CsGaSe2 (cesium gallium selenide) (I-42d); ML-DFT-r2SCAN; electronic permittivity by r2SCAN 4.82
amorphous Ga51Si28W21 oxide; ML-r2SCAN+rVV10 (remark: a learned potential made the glass); Young's modulus 55 GPa
amorphous Mg52Al24As24 oxide; ML-DFT-r2SCAN (remark: a learned potential made the glass); estimated gap with tail states 3.59 eV
Zr8Ir intermetallic (I4/mmm); ML-DFT-r2SCAN; formation energy -0.14 eV per atom
Fr2PaUSe6 (C2/m); ML-r2SCAN+rVV10; mean electron effective mass 6.5 electron masses
Ta6TiNb4Bi6 intermetallic (R3), (10-14) facet; ML-DFT-r2SCAN; surface energy 1.40 J/m²
Zn2Sn3O8 (P63mc), at 300 K; ML-DFT-r2SCAN; isotopically pure lattice thermal conductivity 8.7 W/(m K)
Y4Mn2O (yttrium manganese oxide) (I4/mmm); ML-DFT-r2SCAN; bulk modulus 66 GPa
AgC6SN5 (Amm2), temperature: 300; ML-DFT-r2SCAN; mean lattice thermal conductivity with one isotope of each element at 300 K by the Boltzmann equation in r2SCAN 1.36 W/(m K)
molybdenum (Mo) (Pm-3n), dilute-limit Au incorporation; ML-DFT-r2SCAN; heat of solution from its element 0.65 eV
a-Al2S3/4H-SiC stack; ML-r2SCAN with hybrid band edges (remark: a learned potential made the glass; this method failed a lab check); electron barrier 0.90 eV
ScNiBi(110)/Cu2CdSnS4(001); ML-r2SCAN+rVV10 with HSE06 band edges; valence offset (film less substrate) 0.86 eV
Sr4TiN4 (strontium titanium nitride) (P-1), (2-21) facet; ML-DFT-r2SCAN; surface energy 0.86 J/m²
W(110)/orthorhombic perovskite-type LaInO3(010); ML-r2SCAN+rVV10 with HSE06 band edges; electron barrier 1.08 eV
PbScPaO6 (P-31c); ML-DFT-HSE06; estimated band gap 3.22 eV
MgAl2Se4(0001)/PbTe(110), fit 2; ML-r2SCAN+rVV10 with HSE06 band edges; valence offset (film less substrate) -0.64 eV
KGe3TaO9 (P-6c2), neutral O-site vacancy (V_O), O-rich; ML-DFT-r2SCAN; formation energy 3.38 eV
Si10H12IN3O (P-1); ML-r2SCAN+rVV10; hole mass 4.3 m_e
TiMo3V2C (titanium molybdenum vanadium carbide) (Fd-3m); ML-DFT-r2SCAN; bulk modulus 243 GPa
Hf28N29 (hafnium nitride) (R-3m); ML-DFT (LDA); shear modulus 180 GPa
copper aluminum sulfide (CuAlS2) (I-42d), S self-interstitial (S_i); ML-DD-RSH-CAM (remark: further charges may be stable); transition level above valence band (+1/0) 0.75 eV
GaSbO3 (R-3); ML-r2SCAN+U; hole mass 1.10 m_e
AsPSe4 (P-1), (001) facet; ML-BEEF-vdW, on RPBE's structures; adsorption energy of CO by BEEF-vdW -0.04 eV
Ag2Hg2GeSe3S2 (P1); ML-DFT (LDA); estimated band gap 0.08 eV